Q: What does ML-r²SCAN give for Ti₂Fe₂Pt₂GaAl (#38)?
A: The plasma frequency is 2.58 eV.

Q: What does ML-r2SCAN+rVV10 give for CuSn₂Bi₃ (#123)?
A: The plasma frequency is 7.63 eV.

Q: What does ML-r²SCAN give for Y2Ni3Al9 (C2/c)?
A: The plasma frequency is 2.79 eV.

Task: estimate the ML-r²SCAN result for SrLaPt₂In₄ (#38).
Answer: plasma frequency 3.68 eV

Task: estimate the ML-r²SCAN result for HfNi₃Fe₉ (#12).
Answer: plasma frequency 3.80 eV

Task: estimate the ML-r2SCAN+rVV10 result for Sr₂LaBi₆ (#12).
Answer: plasma frequency 3.15 eV

Task: estimate the ML-r²SCAN result for Pd₂GeSb (#74).
Answer: plasma frequency 5.51 eV

Q: What does ML-r²SCAN give for BaPCd4 (P6/mmm)?
A: The plasma energy in r2SCAN is 4.09 eV.

Task: estimate the ML-r²SCAN result for YHf₂Zr₂VCo₇ (#6).
Answer: plasma frequency 2.14 eV

Task: estimate the ML-r²SCAN result for Nb₄Pd₁₅Ag (#123).
Answer: plasma frequency 2.43 eV

Q: What does ML-r²SCAN give for La2Y4C3OF (R-3m)?
A: The plasma frequency is 2.87 eV.

Task: estimate the ML-r²SCAN result for Ti4Ga5Co2Ru (P-4m2).
Answer: plasma frequency 2.09 eV